Rough figures, taken from calculations and perturbed at random

approximate DFT-HSE06 gives Mo on W's site next to N on Se's site in 2H-WSe2 in P63/mmc a binding energy of the complex (E$_F$ = E$_v$ + E$_g$/2, positive means attraction) of -0.55 eV.
approximate DFT-HSE06 predicts that the ($\mathrm{Ti_{Hf}}$ + $\mathrm{Mg_{Hf}}$) complex in hafnium zirconate in Pc (ordered alloy) has a binding energy of the complex (E$_F$ = E$_v$ + E$_g$/2, positive means attraction) of 0.24 eV.
approximate DFT-HSE06 gives the ($\mathrm{V_{Si}}$ + $\mathrm{O_{N}}$) complex in disilicon dinitride oxide in Cmc2$_1$ (remark: O_N–v_Si can rearrange into a lower defect; v_Si can rearrange into a lower defect) a binding energy of the complex (($\mathrm{O_{N}}$-$\mathrm{V_{Si}}$)$^{+}$ from $\mathrm{O_{N}}^{+}$ + $\mathrm{V_{Si}}^{0}$, positive means attraction) of 1.74 eV.
approximate DFT-HSE06 predicts that N on O's site next to a vacancy of O in HfO2 in Pca21 (remark: the host may rearrange around N_O–v_O(+7); N_O–v_O(+7) may not be converged; the host may rearrange around N_O(+5); N_O(+5) may not be converged; a level of N_O–v_O may be missing) has a binding energy of the complex (($\mathrm{N_{O}}$-$\mathrm{V_{O}}$)$^{7+}$ from $\mathrm{N_{O}}^{5+}$ + $\mathrm{V_{O}}^{2+}$, positive means attraction) of -1.23 eV.
approximate DFT-HSE06 gives the ($\mathrm{V_{Al}}$ + $\mathrm{Si_{Al}}$) complex in rhombohedral lanthanum aluminium oxide in R$\bar{3}$c (remark: the host may rearrange around Si_Al–v_Al(0)) a binding energy of the complex (neutral pair from neutral constituents, positive means attraction) of 4.45 eV.
approximate DFT-HSE06 predicts that the ($\mathrm{Si_{Al}}$ + $\mathrm{C_{Al}}$) complex in alpha-aluminum(III) oxide has a binding energy of the complex (($\mathrm{C_{Al}}$-$\mathrm{Si_{Al}}$)$^{3+}$ from $\mathrm{C_{Al}}^{2+}$ + $\mathrm{Si_{Al}}^{+}$, positive means attraction) of 0.13 eV.
approximate DFT-HSE06 predicts that the ($\mathrm{H_{i}}$ + $\mathrm{H_{i}}$) complex in cubic diamond (carbon) has a binding energy of the complex (($\mathrm{H_{i}}$-$\mathrm{H_{i}}$)$^{0}$ from $\mathrm{H_{i}}^{0}$ + $\mathrm{H_{i}}^{0}$, positive means attraction) of 2.13 eV.
approximate DFT-HSE06 predicts that the ($\mathrm{H_{i}}$ + $\mathrm{V_{O}}$) complex in bixbyite diindium trioxide (remark: the atom fills the vacancy) has a binding energy of the complex (neutral pair from neutral constituents, positive means attraction) of 0.35 eV.
approximate DFT-HSE06 gives the ($\mathrm{V_{N}}$ + $\mathrm{B_{Al}}$) complex in aluminium nitride (remark: B_Al–v_N can rearrange into a lower defect) a binding energy of the complex (($\mathrm{B_{Al}}$-$\mathrm{V_{N}}$)$^{+}$ from $\mathrm{B_{Al}}^{0}$ + $\mathrm{V_{N}}^{+}$, positive means attraction) of 1.26 eV.
approximate DFT-HSE06 gives the ($\mathrm{H_{i}}$ + $\mathrm{C_{i}}$) complex in elemental silicon a binding energy of the complex (neutral pair from neutral constituents, positive means attraction) of 2.56 eV.
approximate DFT-HSE06 predicts that the ($\mathrm{Na_{Zn}}$ + $\mathrm{Cl_{O}}$) complex in zinc monoxide (remark: a level of Na_Zn may be missing) has a binding energy of the complex (neutral pair from neutral constituents, positive means attraction) of 2.87 eV.
approximate DFT-HSE06 predicts that Al on Ga's site next to C on O's site in β-Ga2O3 in C2/m has a binding energy of the complex (($\mathrm{Al_{Ga}}$-$\mathrm{C_{O}}$)$^{0}$ from $\mathrm{Al_{Ga}}^{0}$ + $\mathrm{C_{O}}^{0}$, positive means attraction) of -0.33 eV.